Within ML-r2SCAN with HSE06 band edges, In on Y's site in YF3 in P63/m (in the growth that favours it most) (remark: further charges may be stable) is found to have a formation energy ΔEf with the Fermi level at the center of the bandgap of 0.59 eV. monolayer TiS3 in contact with Rh(110) was studied in ML-r2SCAN+rVV10, where its Wad (unrelaxed) equals 3.07 J/m2. The (001) surface of CrNi4Rh in P-1 was studied in ML-RPBE, where its energy of adsorption of OH (GGA-RPBE) equals -0.03 eV. amorphous Al48Sb34La18 oxide was studied in ML-hybrid DFT (HSE06) (remark: a learned potential made the glass), where its predicted bandgap energy with band tails included equals 4.46 eV. C16H12O5 in P-1 was studied in ML-DFT (r2SCAN), where its low-frequency dielectric constant equals 4.31. Hf3Ti3Ga4H2N4 in P1, no. 1 was studied in ML-DFT (r2SCAN), where its bulk elastic modulus equals 152 GPa. Within ML-r2SCAN+rVV10, amorphous Al22.7Hf19.3O29N29 (remark: a learned potential made the glass) is found to have a density ρ of 6.82 g/cm³. amorphous Ta21.4Ca12.6O66 was studied in ML-DFT (r2SCAN) (remark: a learned potential made the glass), where its dielectric constant κ (static) equals 16.1. Within ML-DFT (r2SCAN), Nb3Te4PtI2F6 in P4mm (remark: without LO-TO splitting) is found to have a highest phonon wavenumber at q = 0 (without LO–TO splitting) of 481 cm-1. Within an ML model of the study of adsorption in HSE06+D4 (starting from r2SCAN's structures), the (0001) surface plane of Tl2Mg2S5 (thallium magnesium sulfide) in P-3m1, no. 164 is found to have an oxygen adsorption energy E_ads at the HSE06-D4 level of 2.94 eV. Within ML-DFT (r2SCAN), amorphous antimony-tellurium-sulfur (16 at.% Sb, 50 at.% Te and 34 at.% S) (remark: a learned potential made the glass) is found to have a dielectric constant κ (static) of 29.4. Within ML-DFT (r2SCAN), KHoP4O12 in C2/c is found to have a shear elastic modulus of 32.1 GPa. monolayer BiOCl in contact with Sn(100) was studied in ML-r2SCAN+rVV10, where its Wad (unrelaxed) equals 0.27 J/m2. amorphous As48Al47Ti5 oxide was studied in ML-DFT (r2SCAN) (remark: a learned potential made the glass), where its energy of formation (E_form) equals -2.55 eV per atom. K2Na9Li3Ir2O12 in P21, no. 4 was studied in ML-DFT (r2SCAN), where its bulk elastic modulus equals 56 GPa. amorphous gallium-antimony-selenium (29 at.% Ga, 5 at.% Sb and 66 at.% Se) was studied in ML-DFT (r2SCAN) (remark: a learned potential made the glass), where its dielectric constant κ (static) equals 13.6. amorphous Zr48Mg27Ta18Pb7 oxide was studied in ML-r2SCAN with HSE06's shift (remark: a learned potential made the glass; this method failed a lab check), where its predicted band gap energy by the Tauc method equals 4.71 eV. beryllium molybdate (BeMoO4) in Pm-3n, no. 223 was studied in ML-DFT (r2SCAN), where its enthalpy of formation equals -2.32 eV per atom. intermetallic ScPt4Zn2In in P4/mmm, no. 123 was studied in ML-DFT (r2SCAN), where its enthalpy of formation equals -0.79 eV per atom. ScIn(BO3)2 in R-3 was studied in ML-DFT (r2SCAN) (remark: without LO-TO splitting), where its highest phonon wavenumber at q = 0 (without LO–TO splitting) equals 1227 cm-1. The (100) surface plane of Pb2Nb2S7 (lead niobium sulfide) in C2/c, no. 15 was studied in ML-r2SCAN+rVV10, where its E_vac − E_VBM equals 5.56 eV. K3CeY2S6 (potassium cerium yttrium sulfide) in C2/m, no. 12 was studied in ML-hybrid DFT (HSE06), where its predicted VBM–CBM gap equals 2.88 eV. hexagonal CdS(11-20) with a Sr2PdO3(001) overlayer was studied in ML-r2SCAN+rVV10 with HSE06 band edges, where its VBO (Sr2PdO3 relative to CdS) equals 0.50 eV. amorphous Si27.8Mg8.3O63.9 was studied in ML-hybrid DFT (HSE06) (remark: a learned potential made the glass), where its predicted bandgap energy with band tails included equals 5.62 eV. Within ML-r2SCAN+rVV10, amorphous germanium-selenium-sulfur (28 at.% Ge, 69 at.% Se and 3 at.% S) (remark: a learned potential made the glass) is found to have a formation energy relative to the pure elements of -0.16 eV per atom. The (110) surface plane of LiCoGe2 (lithium cobalt germanide) in Fm-3m, no. 225 was studied in ML-DFT (r2SCAN), where its vacuum work function equals 3.75 eV. RbBaP (rubidium barium phosphide) in P63/mmc, no. 194 was studied in ML-r2SCAN+rVV10, where its predicted VBM–CBM gap equals 0.94 eV. A neutral Se vacancy in Cd2SSe in P-4m2, no. 115 (under selenium-rich conditions) was studied in ML-r2SCAN+rVV10, where its E_f equals 2.97 eV. H at an interstitial site in Be2Ge2AsP3 in C2, no. 5 (Δμ at the growth limit of lowest defect ΔHf) was studied in ML-r2SCAN with HSE06 band edges (remark: further charges may be stable), where its formation energy ΔEf with the Fermi level at the center of the bandgap equals 1.92 eV. Within an ML model of the study of adsorption in HSE06 (starting from r2SCAN's structures), the (01-1) surface of BaCa2Au4 in P-1 is found to have a H adsorption energy (HSE06) of -0.16 eV. A N-for-O substitution in samarium oxyfluoride (SmOF) in R-3m, no. 166 (Δμ at the growth limit of lowest defect ΔHf) was studied in ML-r2SCAN with HSE06 band edges (remark: further charges may be stable), where its formation energy ΔEf with the Fermi level at the center of the bandgap equals 1.33 eV. A Zr-for-Sc substitution in YSc2Cu3Se6 (yttrium scandium copper selenide) in C2/m, no. 12 was studied in ML-r2SCAN+rVV10 with HSE06 band edges (remark: further charges may be stable), where its (+/0) level relative to the valence band maximum equals 1.19 eV.